Estimates from a network trained on simulations (not simulated directly):

| Formula | Space group | Case | Functional | Result |
|---|---|---|---|---|
| tetragonal Mn4Ge5 | P-4c2, No. 116 | (112) surface | ML-DFT (r2SCAN) | adsorption energy of S by r2SCAN -1.38 eV |
| Ag2Cu2Be | I4/mmm | (001) surface | an ML model of the study of adsorption in HSE06 (starting from r2SCAN's structures) | adsorption energy of S by HSE06 -0.71 eV |
| orthorhombic V6W5 | Ibam, No. 72 | (010) surface | ML-RPBE | adsorption energy of N by RPBE -2.34 eV |
| tetragonal Ta6CrPt | I4/mmm, No. 139 | (110) surface | ML-RPBE | adsorption energy of CO by RPBE -2.46 eV |